Surrogate-model predictions

ML-estimated HSE predicts that interstitial Mn next to interstitial Mn in diamond cubic Si in Fd-3m (remark: shallow levels aren't counted) has an E(+1/0) - E_VBM of 0.87 eV.
ML-predicted HSE predicts that B incorporated on the Hf sublattice paired with N incorporated on the O sublattice (B_{Hf}–N_{O}) in baddeleyite-type HfO2 (remark: shallow levels aren't counted) has an E(+5/+4) - E_VBM of 0.49 eV.
ML-predicted HSE predicts that Ga incorporated on the Si sublattice paired with In incorporated on the Si sublattice (Ga_{Si}–In_{Si}) in 4H-CSi (remark: shallow levels aren't counted) has an E(0/−1) - E_VBM of 0.37 eV.
ML-HSE predicts that Ti incorporated on the Hf sublattice paired with Zn incorporated on the Zr sublattice (Ti_{Hf}–Zn_{Zr}) in monoclinic HfO4Zr in Pc (modeled as an ordered alloy) (remark: shallow levels aren't counted) has an E(0/−1) - E_VBM of 1.12 eV.
ML-HSE gives Y incorporated on the Ga sublattice paired with Zn incorporated on the Ga sublattice (Y_{Ga}–Zn_{Ga}) in GaN (remark: shallow levels aren't counted) an E(0/−1) - E_VBM of 0.4 eV.
surrogate HSE predicts that Ga incorporated on the Mg sublattice paired with Mn incorporated on the Mg sublattice (Ga_{Mg}–Mn_{Mg}) in MgO (remark: shallow levels aren't counted) has an E(+3/+2) - E_VBM of 1.14 eV.
surrogate HSE gives Mg incorporated on the Al sublattice paired with a N self-interstitial (Mg_{Al}–N_{i}) in AlN (remark: shallow levels aren't counted) an E(0/−1) - E_VBM of 2.86 eV.